Q: What does ML-r2SCAN+rVV10 give for P63/mmc MoTe2(0001) on R-3 ZnPdF6(11-20) (remark: this method failed a lab check)?
A: The interface separation energy is 0.51 J/m².

Task: estimate the ML-r2SCAN+rVV10 result for the α-W (111)/TiW (111) [bcc (111)] interface, coincidence cell 2 (remark: this method failed a lab check).
Answer: interface separation energy 6.96 J/m²